{"compound": "CaMnCr₂O₆", "space_group": "R3", "method": "ML-r2SCAN+U and HSE06", "n": 2.35}
{"compound": "Zn₄Se₃Te", "space_group": "P4̄3m", "method": "ML-r2SCAN", "effective mass of the hole polaron [m_0]": 0.66}
{"compound": "F₂Mn₂Ga", "space_group": "I4mm", "method": "ML-r2SCAN", "VLT (10 nm film) [%]": 37.7}
{"compound": "Mg₁₃O₁₂(O₂)", "space_group": "R3̄", "method": "ML-r2SCAN", "vibrational zero-point energy [meV per atom]": 74.2}